Output of a DFT surrogate for possibly hypothetical materials (not calculations):

Ba1 Te4 Tm2 (Pnma) by ML-DFT-HSE06 -> high-frequency dielectric constant 7.3
CaZrO$_{3}$(001)/Cu(111) interface by ML-r2SCAN+rVV10 with HSE06 band edges -> electron injection barrier 1.9 eV